| crystal | symmetry | functional | G [GPa] |
|---|---|---|---|
| Sr4IrNb3O12 | Im-3m, cubic | ML-r²SCAN | 83 |
| K6Tl4Zn3Sn4 | P63/mmc | ML-r²SCAN | 12.8 |
| BaCu2Sb2Se6 | P-1 | ML-r2SCAN+rVV10 | 11.7 |
| Ta4Ru2N | Fd-3m, cubic | ML-r²SCAN | 115 |
| MnCo5Ge6 | P4/mmm, tetragonal | ML-r²SCAN | 56 |
| GeV2MoO10 | P4/n | ML-r2SCAN+U | 39.4 |
| CdTi6Zn4 | Cmcm, orthorhombic | ML-r2SCAN+rVV10 | 52 |
| Rb2Ca3Bi2O9 | P1 | ML-r²SCAN | 34.1 |